Surrogate-model predictions

[surrogate HSE] monoclinic HfO2 (P21/c), vacancy of Hf next to interstitial Cu (remark: shallow levels aren't counted): (1-/2-) charge transition level above the VBM = 1.9 eV
[estimated HSE] 4H-silicon carbide, O(C)–Be(i) complex (remark: shallow levels aren't counted): (2+/1+) charge transition level above the VBM = 2.01 eV